* HfMo2 contact to SiGe(110): ML-r2SCAN with HSE06 band edges (remark: this method failed a lab check) ΦBn 0.54 eV
* Ba contact to AlN(10-10): ML-r2SCAN with HSE06 band edges (remark: this method failed a lab check) ΦBn 2.51 eV
* V3Pt contact to 4H-SiC(0001): ML-r2SCAN with HSE06 band edges (remark: this method failed a lab check) ΦBn 1.06 eV
* Ti2Cu3 contact to 6H-SiC(0001): ML-r2SCAN with HSE06 band edges (remark: this method failed a lab check) ΦBn 0.95 eV
* MgAg contact to InAlAs2(001): ML-r2SCAN with HSE06 band edges (remark: this method failed a lab check) ΦBn 0.43 eV
* Rh contact to diamond(001): ML-r2SCAN with HSE06 band edges (remark: this method failed a lab check) ΦBn 4.39 eV
* PdSn contact to AlN(10-10): ML-r2SCAN with HSE06 band edges (remark: this method failed a lab check) ΦBn 3.02 eV
* VNi3 contact to Si(111), with interfacial Sn: ML-r2SCAN with HSE06 band edges (remark: this method failed a lab check) ΦBn 0.52 eV
* Rh contact to 3C-SiC(110): ML-r2SCAN with HSE06 band edges (remark: this method failed a lab check) ΦBn 0.82 eV
* HfIr3 on InGaP2(001): ML-r2SCAN with HSE06 band edges (remark: this method failed a lab check) ΦBn 0.73 eV
* CaSi2 contact to 4H-SiC(000-1): ML-r2SCAN with HSE06 band edges (remark: this method failed a lab check) ΦBn 2.63 eV
* Mo2N contact to Si(110), with interfacial Cl: ML-r2SCAN with HSE06 band edges (remark: this method failed a lab check) ΦBn 0.42 eV
* AuGa contact to H-terminated diamond(001): ML-r2SCAN with HSE06 band edges (remark: this method failed a lab check) ΦBn 4.91 eV
* Mo2B on O-terminated diamond(110): ML-r2SCAN with HSE06 band edges (remark: this method failed a lab check) ΦBn 2.93 eV
* ScNi2 contact to β-Ga2O3(100): ML-r2SCAN with HSE06 band edges (remark: this method failed a lab check) ΦBn 0.09 eV
* Y5Ge3 contact to Si(001): ML-r2SCAN with HSE06 band edges (remark: this method failed a lab check) ΦBn 0.13 eV
* LaRh3 on Ge(110): ML-r2SCAN with HSE06 band edges (remark: this method failed a lab check) ΦBn 0.64 eV
* Ta5B6 contact to InAlAs2(110): ML-r2SCAN with HSE06 band edges (remark: this method failed a lab check) ΦBn 0.41 eV
* ZrNi2Ga contact to AlN(0001): ML-r2SCAN with HSE06 band edges (remark: this method failed a lab check) ΦBn 2.54 eV
* ZrIr3 contact to diamond(111): ML-r2SCAN with HSE06 band edges (remark: this method failed a lab check) ΦBn 4.22 eV
* NiP3 contact to GaAs(001): ML-r2SCAN with HSE06 band edges (remark: this method failed a lab check) ΦBn 0.65 eV
* LaGa2 contact to AlN(10-10): ML-r2SCAN with HSE06 band edges (remark: this method failed a lab check) ΦBn 2.50 eV
* ZrOs on AlN(0001): ML-r2SCAN with HSE06 band edges (remark: this method failed a lab check) ΦBn 2.38 eV
* HfC contact to 3C-SiC(001): ML-r2SCAN with HSE06 band edges (remark: this method failed a lab check) ΦBn 0.16 eV